Approximate values: calculated results with some random noise added.

Within the approximate r²SCAN approximation, the upper-bound migration energy E_m parallel to the (1 0 0) plane for interstitial Br diffusion in β-gallium oxide (-1 charge state) (remark: In r2SCAN a form with the displaced host atom further from the guest, or the host further rearranged, lies up to 0.2 eV below the lowest compact form) takes the value about 2.8 eV.
In the approximate r²SCAN description of the Ir impurity in Ni at T = 900 K, the solute segregation energy at the strongest trapping site is -0.3 eV.
With exchange and correlation described by approximate r²SCAN, the (+/0) CTL above the VBM for H in an interstitial position in 2H-tungsten diselenide is about 0.80 eV.
Next is Ca on Hf's site next to Ta on Hf's site in monoclinic HfO2 (P21/c), where approximate PBE0 puts the (2−/3−) CTL above the VBM at about 6.2 eV.
[approximate HSE06] The metastable (3+/2+) CTL below the CBM for a C-on-O substitution next to a Mo-on-In substitution in bixbyite indium oxide (Ia-3) (remark: a level of C_O–Mo_In may be missing) is 1.3 eV.
Our approximate HSE06 estimate of the pair binding energy ((O_N–Sc_Al)^× from O_N^× + Sc_Al^×, positive if bound) for O on N's site next to Sc on Al's site in wurtzite AlN (P63mc) is 0.7 eV.
According to approximate r²SCAN, the activation barrier for 3D migration (upper bound) for C migration by the interstitial mechanism in Ti (P63/mmc, hcp) equals 2.1 eV.
This section concerns C on N's site next to Hf on Si's site in β-Si3N4 (P63/m), whose (+/0) CTL above the VBM in approximate r²SCAN is 0.1 eV.
The approximate r2SCAN+rVV10 unrelaxed work of adhesion for the TaC(100)/1L ZrSe3 contact (remark: the sheet didn't stay whole) is 1.32 J/m².
